Surrogate-model predictions

estimated r²SCAN+rVV10 gives P4/nmm CaHBr (001) deposited on Pnma Sb2S3 (100) a separation work of 0.19 J/m^2.

estimated r²SCAN+rVV10 gives P21/c MoO2 (010) deposited on Cmcm MgTi2O5 (001) (remark: this method failed a lab check: work of separation) a separation work of 0.86 J/m^2.

estimated r²SCAN+rVV10 gives P4/nmm TaMoN (001) deposited on P63/mmc Co (0001) a separation work of 2.25 J/m^2.

estimated r²SCAN+rVV10 gives B-terminated aluminium diboride-structured MgB2 (10−14) covered by Ca (111) (remark: this method has passed no lab check, and failed one on pairs that react) an ideal work of separation (W_sep) of 1.99 J/m^2.

estimated r²SCAN+rVV10 predicts that Pm-3n V3Si(110) on Pm-3m MgAu(100) has a separation work of 3.36 J/m^2.

estimated r²SCAN+rVV10 predicts that P21/m PbTi3O7 (101) deposited on F-43m BN (110) has a separation work of 0.87 J/m^2.

estimated r²SCAN+rVV10 gives Y-terminated aluminium diboride-structured YB2 (11−21) covered by CuPd (110) (remark: this method has passed no lab check, and failed one on pairs that react) an ideal work of separation (W_sep) of 2.91 J/m^2.

estimated r²SCAN+rVV10 gives P63/mcm Sc5Si3 (0001) deposited on Pm-3m ZrRu (100) a separation work of 4.15 J/m^2.